Estimated by a model fitted to DFT

{"compound": "monoclinic ZrO2", "space_group": "P21/c", "system": "Ti on Zr's site next to interstitial Cu", "method": "ML-estimated DFT-HSE06", "remark": "shallow levels aren't counted", "(3+/2+) defect level below the bottom of the conduction band [eV]": 4.57}
{"compound": "HZO", "space_group": "Pc", "system": "S on the O site complexed with Ti on the Hf site, alloy in an ordered configuration", "method": "ML-predicted DFT-HSE06", "remark": "shallow levels aren't counted", "(-/2-) defect level below the bottom of the conduction band [eV]": 0.58}
{"compound": "hafnon (hafnium silicate)", "system": "hafnium–oxygen divacancy", "method": "estimated DFT-HSE06", "remark": "shallow levels aren't counted", "(0/2-) defect level below the bottom of the conduction band [eV]": 5.46}